A fitted model's guesses for materials that may not exist (not first-principles results)

Ca4SSb2 in #122, S(i)
functional: ML-r2SCAN+rVV10 with HSE06 band edges
remark: further charges may be stable
acceptor level (-/0) above Ev: 0.94 eV